Learned estimates of DFT results (not simulated directly).

We ran ML-r2SCAN+U on a (11-22)-oriented BaBi3Ca2O18Ru3 surface [P312] (from the bulk band edges) and found that its IP is 6.09 eV.

We ran ML-r2SCAN+U on a (11-20)-oriented Fe3GaO8Zn2 surface [R-3m] (from the bulk band edges) and found that its IP is 6.21 eV.

When a (010)-oriented FScSe surface [Cmcm] (from the bulk band edges) is calculated with ML-hybrid DFT (HSE06), the IP is 6.16 eV.

We ran ML-hybrid DFT (HSE06) on the (1-10) surface of La3TaO7 [P1] (from the bulk band edges) and found that its IP is 6.54 eV.

We ran ML-DFT (r2SCAN) on the (061) surface of indium(III) borate (InBO3) [C2] (from the bulk band edges) and found that its IP is 7.62 eV.

We ran ML-hybrid DFT (HSE06) on a (40-3)-oriented C32H24N2O8Rh2 surface [C2/m] (from the bulk band edges) and found that its IP is 5.68 eV.

We ran ML-hybrid DFT (HSE06) on the (140) surface of CaMnSiS4 [Ama2] (from the bulk band edges) and found that its IP is 6.65 eV.

When the (001) surface of Ca5Sb3F [I4/mcm] (from the bulk band edges) is calculated with ML-r2SCAN+rVV10, the IP is 3.81 eV.

When a (11-21)-oriented PdTe2Th surface [P3m1] (from the bulk band edges) is calculated with ML-DFT (r2SCAN), the IP is 4.79 eV.

When the (001) surface of calcium metagermanate (CaGeO3) [P21/c] (from the bulk band edges) is calculated with ML-DFT (r2SCAN), the IP is 6.53 eV.

When the (110) surface of MgTiF6 [Fm-3m] (from the bulk band edges) is calculated with ML-DFT (r2SCAN), the IP is 10.94 eV.

When the (100) surface of Ca4SiSn3Po3S9 [Cmme] (from the bulk band edges) is calculated with ML-DFT (r2SCAN), the IP is 4.81 eV.